Estimated by a model fitted to DFT

| Formula | Symmetry | System | Method | Binding energy (positive if they attract) (As_O(0) + Mg_Ge(-1) → As_O–Mg_Ge(-1)) [eV] |
|---|---|---|---|---|
| α-quartz GeO2 | P3121 | As on O's site next to Mg on Ge's site | surrogate HSE06 hybrid DFT | 2.59 |